These calculated values have been blurred a little, so none is exact.

According to approximate HSE06 hybrid DFT, the migration barrier (in all three dimensions) for diffusion of interstitial Ag in monoclinic zirconia (+2 charge state, unpaired electrons: 1) equals 2.85 eV.
Turning to sample 4 of Si₀.₅Ge₀.₅ contacted by amorphous Ti₀.₃₃(Si,Ge)0.67 with the Si atom at site 1 of plane 4 (adjacent to 1 Ge and 3 Si) replaced by Sn, the approximate HSE06 with spin–orbit coupling shift of the electron barrier amounts to about 0.05 eV.
This section concerns an AlF₃(011̄2) [R3̄c]/CdAs₂O₆(101̄0) [P3̄1m] junction, whose valence offset (film less substrate) in approximate r2SCAN+rVV10 with HSE06 band edges is about -1.30 eV.
The hole barrier for Cu₂SiS₃(010) [Cc] covered by PtIn₂(110) [Fm3̄m] (remark: this method failed a lab check: a barrier's change between two metals on one substrate), according to approximate r2SCAN+rVV10 with HSE06 band edges, is 0.84 eV.
The migration barrier (within the (0 0 1) plane) for diffusion of interstitial Hf in rutile germanium dioxide (+2 charge state) (remark: At the lowest form or the saddle a carrier is only weakly bound, and spreads over much of the supercell), according to approximate HSE06 hybrid DFT, is about 3.06 eV.
What does approximate r2SCAN meta-GGA give for the migration barrier (at least along [0 0 1]) of diffusion of the Sn_Ta-V_Ta complex in WC-type tantalum nitride? 4.19 eV.
